Surrogate-model predictions

| compound | theory | remark | W_sep [J m-2] |
|---|---|---|---|
| I4mm Pb2ZrTiO6(110) [perovskite (100)] on P-4m2 AlInP2(100) [zincblende (110)] | surrogate r²SCAN+rVV10 | - | 1.41 |
| Fd-3m NdPt2(111) on Fm-3m Li2O(111) | surrogate r²SCAN+rVV10 | this method failed a lab check: work of separation | 1.2 |
| tetragonal BaSrTi2O6(100) [perovskite (110)]/β-BaCu4S3(011) stack | surrogate r²SCAN+rVV10 | - | 0.67 |
| tetragonal ZrSiS(001)/ferroelectric orthorhombic HfO2(100) stack | surrogate r²SCAN+rVV10 | this method failed a lab check: work of separation | 1.69 |
| orthorhombic Pd3B(001)/rhombohedral NdAlO3(10-14) stack | surrogate r²SCAN+rVV10 | this method failed a lab check: work of separation | 1.59 |
| P21/m TaSe3(001) on R-3c GaF3(01-12) | surrogate r²SCAN+rVV10 | this method failed a lab check: work of separation | 0.22 |
| ZrSi2(001)/Sc(0001) interface | surrogate r²SCAN+rVV10 | this method has passed no lab check, and failed one on pairs that react | 3.1 |
| orthorhombic CaAg(010)/tetragonal LaCuOS(101) stack | surrogate r²SCAN+rVV10 | this method failed a lab check: work of separation | 1.17 |
| Fm-3m ScB12(100) on P6/mmm BaAg5(11-21) | surrogate r²SCAN+rVV10 | - | 1.96 |
| cubic ZnS(110)/zinc-blende AlSb(110) stack | surrogate r²SCAN+rVV10 | - | 0.46 |
| rhombohedral AlF3(10-11)/tetragonal TeO2(101) stack | surrogate r²SCAN+rVV10 | - | 0.34 |
| cubic YPt3(110)/tetragonal Rb2CaH4(001) stack | surrogate r²SCAN+rVV10 | this method failed a lab check: work of separation | 1.43 |
| I4/mcm Cr5B3(112) on I-42d CuPN2(110) | surrogate r²SCAN+rVV10 | this method failed a lab check: work of separation | 3.96 |
| Im-3m Li(111) on P-6m2 MoP(10-11) | surrogate r²SCAN+rVV10 | - | 2.51 |
| Sr(111) on HfSi2(111) (C49 structure) | surrogate r²SCAN+rVV10 | this method has passed no lab check, and failed one on pairs that react | 1.93 |
| hexagonal Zr(10-11)/Td-TaIrTe4(001) stack | surrogate r²SCAN+rVV10 | - | 1.91 |
| Fm-3m Cu(111) on Pm-3n Nb3Au(111) | surrogate r²SCAN+rVV10 | - | 3.52 |
| bcc K(100)/cubic RuSi(100) stack | surrogate r²SCAN+rVV10 | this method failed a lab check: work of separation | 1.22 |
| trigonal GaPO4(10-10)/trigonal SiO2(10-10) stack | surrogate r²SCAN+rVV10 | - | 2.47 |
| hexagonal C(0001)/cubic Ca(111) stack | surrogate r²SCAN+rVV10 | - | 1.19 |
| cubic GaP(100)/cubic ZnSe(100) stack | surrogate r²SCAN+rVV10 | - | 2.09 |
| cubic LaMg(110)/cubic ZrMo2(100) stack | surrogate r²SCAN+rVV10 | - | 2.75 |
| hexagonal ScTe(10-10)/rhombohedral Ti5Al2C3(0001) stack | surrogate r²SCAN+rVV10 | - | 1.7 |
| cubic ZrMo2(110)/orthorhombic La2TiO5(001) stack | surrogate r²SCAN+rVV10 | this method failed a lab check: work of separation | 2.4 |